crystal, space group, case, functional, remark, result
hexagonal F2KRb, P6_3/mmc, -, ML-HSE06, -, predicted E_gap 7.81 eV
orthorhombic AgCrS4Sn, Imma, "V_Cr, in the growth that favours it most", ML-r²SCAN+rVV10 with HSE06 band edges, further charges may be stable, midgap formation energy 2.40 eV
1L-HfS2/Pb(111) interface, -, -, ML-r²SCAN+rVV10, -, unrelaxed work of separation W_sep 0.48 J/m2
β-Al0.75In0.25GaO3/β-Al1.25In0.5Ga0.25O3 heterostructure on β-Ga2O3(001), -, -, an ML model of a dielectric-dependent hybrid + SOC, this method failed a lab check, valence band offset Ev(β-Al0.75In0.25GaO3) − Ev(β-Al1.25In0.5Ga0.25O3) 0.07 eV
P6/mmm ThNi2(10-10) on P63/mmc InSe(0001), -, -, ML-r²SCAN+rVV10 with HSE06 band edges, this method failed a lab check, electron barrier height 0.66 eV
Mn2GeO5, Pnma, -, ML-r2SCAN, -, bulk elastic modulus 125 GPa
tetragonal Al2GaInS4, I422, -, ML-r²SCAN+rVV10, -, "isotopically pure average lattice thermal conductivity at 300 K (r2SCAN, BTE) 2.31 W m-1 K-1"
CaBi2 contact on ZnTe(110), -, -, ML-r2SCAN, -, interfacial energy per unit area (γ_int) -0.53 J/m2
Al0.8125Ga0.1875As0.25Sb0.75/Al0.375Ga0.625Sb heterostructure on In0.75Al0.25As(001), -, -, ML-HSE06 + SOC, this method failed a lab check, conduction band offset Ec(Al0.375Ga0.625Sb) − Ec(Al0.8125Ga0.1875As0.25Sb0.75) 0.02 eV
BaErCuSe3, Pmc21, at 300 K, ML-r²SCAN+rVV10, -, lattice thermal conductivity κl in the absence of isotopic disorder 1.82 W m-1 K-1
orthorhombic Al3Si5Ti4, Amm2, -, ML-r2SCAN, -, bulk elastic modulus 135 GPa
amorphous Ge21Te57Se22, -, -, ML-r2SCAN, a learned potential made the glass, low-frequency dielectric constant 20.1